Machine-learning estimates, not calculations

Pm-3n Nb3Sn(110) on Pcca BiGaO3(001); estimated r2SCAN+rVV10 (remark: this method failed a lab check: work of separation); work of separation per unit area: 2.25 J/m^2
Zr$_5$Al$_3$C (10$\bar{1}$0) on CoB (210); estimated r2SCAN+rVV10; work of separation per unit area: 3.7 J/m^2
TbHg (110) on MoP (10$\bar{1}$0); estimated r2SCAN+rVV10; work of separation per unit area: 2.77 J/m^2
Co$_2$MnSn (100) on TaN (10$\bar{1}$0) (P$\bar{6}$m2); estimated r2SCAN+rVV10; work of separation per unit area: 3.7 J/m^2